Machine-learning estimates, not calculations

* interface between Al(111) and CeO2(110) (fluorite structure): ML-predicted r2SCAN+rVV10 (remark: this method failed a lab check: a work of adhesion's change between two substrates) work of separation 1.9 J/m²